Estimates, from a fitted model

# ML-estimated band gap energy [eV]; ML-estimated hardness [gigapascals]; ML-estimated ε_0; ML-estimated formation enthalpy [eV/at.]; ML-estimated compression modulus [GPa]
Si₂CN₃.₉₅Nb₀.₀₅ is 4.17 11.0 6.5 -0.71 90
Pb₀.₈₄Sr₀.₁₆Se is 0.63 0.74 138 -0.75 51
SrBaZnP₂ is 1.43 3.66 17.9 -1.1 47
Li₀.₉Zn₀.₀₅Ge₁.₉₅Ga₀.₁N₃ is 3.74 13.5 9.3 -0.50 140
Mg0.03Cd0.97SnP2 [I-42d] is 1.21 4.74 12.8 -0.19 64
Cs₂HBrO is 4.69 0.75 7.0 -1.6 15
Tl₃As₀.₅Sb₀.₅Se₃ is 1.24 0.56 29.5 -0.33 20
Mn₂GeO₃Se is 2.90 4.41 10.4 -1.7 80
MnV₂S₆ is 0.70 3.01 19.3 -0.9 47
Sr2Y0.6Sc0.4Ag5S6 is 1.90 1.66 14.3 -1.2 59
BaSn₂As₂ is 0.42 2.87 27.3 -0.63 49
Sm₂Hf₂Te₇ is 0.23 1.94 27.2 -1.3 42
Eu₂Tm₂MgIrS₉ is 1.19 3.93 14.3 -1.8 76
ReC₅ClO₅ is 3.21 3.02 4.20 -0.63 14
Cs3Co0.2Pt1.8P5S18 is 1.88 1.48 7.2 -0.63 16
Ho₀.₉₇Tb₀.₀₃Ni₀.₉₂Sb is 0.14 5.7 19.9 -1.0 100
BaMnN₃ is 0.94 4.89 17.5 -0.51 77
HgBiSe₃ [P2₁2₁2₁] is 0.98 0.92 44.5 -0.28 33
EuO₀.₈₅S₀.₁₅ is 1.18 4.68 23.7 -3.1 90
HNb₄O₁₂Y [P-1] is 3.54 7.9 25.5 -2.9 140
CrGeRh [F-43m] is 0.35 4.40 29.8 -0.36 150
Cd₀.₉₈Zn₀.₀₂InAsS is 1.09 2.57 11.9 -0.51 58
Cs₃Bi₁.₇₉Sb₀.₂₁Br₉ is 2.55 0.56 12.0 -1.4 13
GaAs0.95Sb0.05 is 1.24 6.5 13.3 -0.39 72
GaMo₃.₉₄W₀.₀₆Se₈ is 0.55 5.1 12.5 -0.73 90
Cs₀.₉₉Rb₀.₀₁InTe₂O₆ is 3.89 3.09 12.3 -1.5 36
Sr₂GeO₃F₂ is 5.56 4.06 10.4 -3.2 75
PrNbS₄ is 1.53 2.80 20.5 -1.6 75
Cu₁.₉₅ZnGe₀.₃₇Si₀.₆₄Se₃.₉₂As₀.₀₈ is 1.72 3.26 10.6 -0.48 70
SnZrO₀.₀₄S₂.₉₆ [Pnma] is 1.36 1.57 24.8 -1.3 33
GdSeF is 2.53 3.94 16.1 -3.1 90
Na₀.₉₅K₀.₀₅ScSe₂O₆ is 5.43 3.07 8.7 -1.9 39